# Machine-learning estimates for known or invented materials

Within ML-HSE06 + SOC, In0.8125Al0.1875As0.375P0.625/In0.75Al0.25As on InP(001) (remark: this method failed a lab check) is found to have an Ev(first layer) - Ev(second layer) of -0.3 eV.
Within ML-r2SCAN meta-GGA, LiCo2Ge6 (I4/mmm) is found to have a shear modulus of elasticity of 47 GPa.